Approximate values from a learned model for real and hypothetical materials (not first-principles results)

monoclinic CaGa₂TiO₆ in Pc, #7 by ML-r²SCAN → c_V(298 K) 0.59 kJ/(kg K)
C28H22Na3O20P4 in P-1 by ML-r2SCAN+SOC → linear spin-splitting coefficient of the conduction band 0.000 eV Å
LaCeCr2C3 in C2/m by ML-r²SCAN → smallest principal Drude plasma energy ħω_p 1.5 eV
monoclinic In₂AsO₂F₄ in C2/m, #12 by ML-r2SCAN+SOC → spin splitting of the conduction band 0 meV
monoclinic C₁₀H₁₆MnO₉Te in P2₁, #4 by ML-r2SCAN+rVV10 → Young's modulus 23 GPa
P-6m2 NbN(10-12) on P-6m2 InSe(0001) by ML-r2SCAN+rVV10 with HSE06 band edges (remark: this method failed a lab check) → barrier height Φ_Bp 0.5 eV
Ag2HgSnTe3O in Cm by ML-r2SCAN+rVV10 → bulk modulus 36 GPa
triclinic Sr₃V₂Mo₂O₁₂ in P1, #1 by ML-r2SCAN+U → universal elastic anisotropy (A_U) 0.11
orthorhombic CH₇BrCuN₂O₆ in Pnma, #62 by ML-r2SCAN+rVV10 → predicted dE_g^dir/d ln V 0.5 eV
orthorhombic W₂C(010)/tetragonal CuGaSe₂(101) by ML-r2SCAN+rVV10 → shortest nearest-neighbour distance across the interface 2.0 Å
tetragonal CaLi₂Sb₂ in I4/mmm, #139 by ML-r²SCAN → predicted band gap with SOC 0.0 eV
trigonal Ce₂F₂BrCl₃ in P3m1, #156 by ML-r2SCAN+rVV10 → m_n* parallel to the (001) plane 33 mₑ